Calculated results with some random noise added

Q: What does approximate r2SCAN meta-GGA give for Ag migration by the interstitial mechanism in InGaAs2 (P-4m2) (ordered zinc-blende, charge +1)?
A: The migration barrier (in all three dimensions) is 0.3 eV.

Task: estimate the approximate HSE06 hybrid DFT result for interstitial F in monoclinic HfO2 (P21/c) (remark: F_i(+1) can rearrange into a lower defect; the host may rearrange around F_i(0); F_i can rearrange into a lower defect).
Answer: transition level above valence band (+1/0) 0.72 eV

Task: estimate the approximate HSE06 hybrid DFT result for hydrogen in an interstitial position complexed with a lanthanum substitutional on aluminum in sapphire (Al2O3) (remark: the host may rearrange around La_Al–H_i(+3)).
Answer: binding energy (positive if they attract) (La_Al(+2) + H_i(+1) → La_Al–H_i(+3)) -0.1 eV

Task: estimate the approximate HSE06 hybrid DFT result for an oxygen substitutional on carbon complexed with a germanium substitutional on silicon in 4H-SiC.
Answer: transition level above valence band (+1/0) 2.03 eV

Q: What does approximate HSE06 hybrid DFT give for a substitutional zinc dopant complexed with a substitutional tin dopant in diamond cubic Si (Fd-3m)?
A: The binding energy (positive if they attract) (between neutral defects) is 0.38 eV.

Task: estimate the approximate r2SCAN meta-GGA result for Vac(Ti)-mediated Al(Ti) diffusion in anatase TiO2 (-5 charge state) (remark: The guest and the vacancy have formal charges of one sign, so they may repel, and be kept together only by the definition).
Answer: migration barrier (within the (1 0 -1) plane) 2.15 eV

Q: What does approximate HSE06 hybrid DFT give for an yttrium substitutional on zirconium complexed with a magnesium substitutional on zirconium in monoclinic ZrO2 (P2_1/c) (remark: the host may rearrange around Mg_Zr(+1))?
A: The binding energy (positive if they attract) (Mg_Zr(+1) + Y_Zr(-1) → Mg_Zr–Y_Zr(0)) is 1 eV.

Task: estimate the approximate HSE06 hybrid DFT result for As on Si's site next to Mg on Si's site in alpha-quartz SiO2 (P3221).
Answer: transition level above valence band (0/-1) 2.53 eV